ML-r²SCAN gives an isolated Hf solute atom in beta-W a solution enthalpy referenced to the pure solute element of 0.2 eV.